# Machine-learning estimates for materials that may not exist

According to ML-r2SCAN+rVV10, glassy lanthanum-antimony-phosphorus (51 at.% La, 26 at.% Sb and 23 at.% P) (remark: a learned potential made the glass) has a Young's modulus of 50.1 GPa.